# Approximate values from a learned model for known or invented materials

We ran ML-r2SCAN+U on Sr₄Ni₃O₉ (space group P321, #150) and found that its magnetization is 0.015 T.

We ran ML-r²SCAN on Cu₃CoSe₄ (space group P4̄3m, #215) and found that its magnetization is 0.070 T.